| Formula | Symmetry | Functional | Reflectivity at 633 nm [%] |
|---|---|---|---|
| Ag5Ba6In | Immm | ML-r²SCAN | 30.6 |
| AgSn8Y2 | P4/mmm | ML-r²SCAN | 73.8 |
| Pd3Au3Ga2 | P-62m | ML-r²SCAN | 57.8 |
| Au5Rh6Sn | Immm | ML-r²SCAN | 63.6 |
| Cu2HfSi | P63/mmc | ML-r²SCAN | 51.9 |
| NbS4 | P4/mcc | ML-r²SCAN | 31.1 |
| Cs2GaPd2 | Immm | ML-r²SCAN | 41.5 |
| Au2Ba2Pd | C2/m | ML-r²SCAN | 41.6 |
| CoPtRh | R-3m | ML-r²SCAN | 75.2 |
| Al6Au3Pd2 | P-62m | ML-r²SCAN | 61.0 |
| Cr22Ni6Ir15 | P-62m | ML-r²SCAN | 61.3 |
| Mg2Ir5Si3 | Cmc21 | ML-r²SCAN | 51.5 |
| Sr8Pd3Ag2 | Cmmm | ML-r²SCAN | 64.8 |
| Eu5Te3O7S6 | C2/m | ML-r²SCAN | 21.4 |
| AlCo2FeGaNb2Ni | P4/mmm | ML-r²SCAN | 51.7 |
| Au5GaZn6 | Immm | ML-r²SCAN | 78.7 |
| B5HfPdPt9Sc | P2/m | ML-r²SCAN | 53.2 |
| Au2Pd8Pt | Immm | ML-r²SCAN | 70.8 |
| AgCuGaY | F-43m | ML-r²SCAN | 61.6 |
| HfTa3VGa2 | Imma | ML-r²SCAN | 55.0 |
| Ag3As2Ba2CuS2 | R-3m | ML-r²SCAN+rVV10 | 23.1 |
| Cr2In6Sc4Ta9V3 | I212121 | ML-r²SCAN | 54.1 |
| Au2Mo3Sn3 | Immm | ML-r²SCAN | 54.9 |
| Cu2La3Ni2Zn4 | Immm | ML-r²SCAN | 62.5 |
| In2NiY5 | Pbam | ML-r²SCAN | 52.6 |
| Hf3Mg2N4NbO2 | R-3m | ML-r²SCAN | 62.9 |
| AlPb3Ti2 | Amm2 | ML-r²SCAN | 55.1 |
| PdRu5Sc4 | P4/mmm | ML-r²SCAN | 49.2 |
| CaCu2LaRh | C2/m | ML-r²SCAN | 51.1 |
| InCr2S4 | Fd-3m | ML-r²SCAN | 21.0 |
| Mn5Ta6V | Cmmm | ML-r²SCAN | 57.1 |
| Mn2PdZn2 | P-3 | ML-r²SCAN | 57.6 |